Surrogate-model predictions

[ML-estimated HSE06] diamond cubic Si [Fd-3m], interstitial Be next to interstitial Co: binding energy Eb (energy cost of separating the pair) for p-type limit, EF = Ev = -0.5 eV
[surrogate HSE06] α-alumina [R-3c], Li substitutional on Al complexed with an interstitial vanadium atom: binding energy Eb (energy cost of separating the pair) for Li_Al^{×} + vanadium_i^{•••} ⇌ (Li_Al–vanadium_i)^{•••} = 1.67 eV
[ML-HSE06] 4H-silicon carbide [P6_3mc], (Pd_Si–O_i) defect complex: binding energy Eb (energy cost of separating the pair) for Pd_Si^{×} + O_i^{×} ⇌ (Pd_Si–O_i)^{×} = 1 eV
[ML-HSE06] hexagonal gallium nitride, (Ca_Ga–Sc_Ga) defect complex: binding energy Eb (energy cost of separating the pair) for n-type limit, EF = Ec = 0 eV
[estimated HSE06] wurtzite AlN [P63mc], Y on Al's site next to interstitial K: binding energy Eb (energy cost of separating the pair) for Y_Al^{×} + K_i^{•} ⇌ (Y_Al–K_i)^{•} = 0.17 eV
[ML-HSE06] 2H-WSe2 [P63/mmc], Cl on Se's site next to interstitial Ni: binding energy Eb (energy cost of separating the pair) for Cl_Se^{×} + Ni_i^{×} ⇌ (Cl_Se–Ni_i)^{×} = 0.14 eV